Output of a DFT surrogate for materials that may not exist (not simulated directly):

[ML-DFT (r2SCAN)] orthorhombic Sr4TiO4F4 in #58: shear modulus = 34.4 GPa
[ML-DFT (r2SCAN)] tetragonal PrMn2Si2 in #139: shear modulus = 70 GPa
[ML-DFT (r2SCAN)] orthorhombic La16Sn3SbPt12 in #51: shear modulus = 24.3 GPa
[ML-r2SCAN+rVV10] tetragonal Cs3Cd2NbS6 in #82: shear modulus = 8.2 GPa
[ML-DFT (r2SCAN)] tetragonal Mg2InBi2Sb4Pd27 in #121: shear modulus = 47.4 GPa
[ML-r2SCAN+rVV10] cubic Ag3CrSe4 in #215: shear modulus = 5.4 GPa
[ML-DFT (r2SCAN)] Mn3Pd in Pm-3m: shear modulus = 64 GPa
[ML-DFT (r2SCAN)] cubic Ti4Zn2O in #227: shear modulus = 75 GPa